Neural-network predictions for possibly hypothetical materials (not simulated directly)

We ran ML-HSE06+SOC on a GaP0.875As0.125/In0.375Al0.625P0.9375Sb0.0625 heterostructure (substrate: Al0.5Ga0.5As(001)) (remark: this method failed a lab check) and found that its hole barrier from the first layer into the second is 0.3 eV.
When an AlSb/AlSb0.6875As0.3125 heterostructure (substrate: In0.75Ga0.25Sb(001)) is calculated with ML-HSE06+SOC (remark: this method failed a lab check), the hole barrier from the first layer into the second is 0.0 eV.